The following values are all machine-learning estimates of the named functional's results, rather than calculations or measurements. Some random noise has been added.

Estimated r2SCAN puts the relaxed work of separation for Au(111) on Re-ended ReB2(0001) (rhenium diboride structure) with N at a coverage of 0.57 ML between them (remark: not checked against measurements) at 0.7 J/m².
The estimated HSE06 prediction for the pair binding strength (energy by which the neutral pair lies below its separate neutral constituents) of SiGe, ordered as zinc blende (the real alloy is random) containing C on the Si sublattice and Ga at a site normally held by Si as nearest neighbours is 0.5 eV.
The estimated r2SCAN number for the interfacial segregation energy (energy at the preferred interface site, taking the semiconductor interior as zero) of ScNi2Ga on Si(110) with the vanadium interstitial at the interface (remark: an idealized interface) is -2.2 eV.
For a system consisting of the complex formed when interstitial C joins a vacancy whose nearest neighbours include one Al in Ge (Fd-3m), the estimated HSE06 incremental binding energy (separate cluster and interstitial minus the combined complex, all neutral) is about 4.3 eV.
The estimated r2SCAN+rVV10 relaxed separation work for the Cu(111)/SrF2(110) (fluorite structure) stack with a sheet density of 1.2e15 Zr atoms per cm² between the layers (remark: this method failed a lab check: a work of adhesion's change between two substrates) is 0.9 J/m².
With estimated r2SCAN+rVV10, the interfacial work of separation for the Cu3Au(111)/Co-ended FeSi-type CoSi(111) stack with 7.0e14 Al atoms per square centimetre between the layers (remark: this method has passed no lab check, and failed one on pairs that react) is 2.7 J/m2.
Estimated r2SCAN segregation energy (negative when the best interface site is more stable than a site inside the semiconductor) for an interstitial Au atom at the plane of contact between Yb3Si5 and SiGe(001) (remark: an idealized interface): about -3.9 eV.
In this work, the dopant segregation energy (positive if the dopant prefers the semiconductor interior to every interface site) for an extra Ti atom between lattice sites at the junction of amorphous Al2Si2O7 and Ge(001) (remark: an idealized interface; a learned potential made the glass) at the estimated r2SCAN level is about -5.48 eV.
The estimated HSE06 result for the neutral-state binding energy of one Au atom in an interstitial position and one Mo atom in an interstitial position side by side in Si (Fd-3m) is 0.9 eV.
In the case of a defect pair in Ge with a substitutional La atom next to a single B interstitial, the binding energy (cost of moving the two defects far apart, all species neutral) from estimated HSE06 is 2.70 eV.
The relaxed work of separation (impurity left on the energetically preferred surface) that estimated r2SCAN+rVV10 assigns to the interface between Cu(001) and V-ended V2AlC(0001) (211 MAX structure) containing C at 4.0 atoms per nm² (remark: this method has passed no lab check, and failed one on pairs that react) is 4.2 J/m².
Note that the estimated r2SCAN dopant segregation energy (best interface site relative to the semiconductor interior, negative if the interface is preferred) for N at a site normally held by Si located at the SiGe(001)/ZrVSi boundary (remark: an idealized interface) is -3.1 eV.
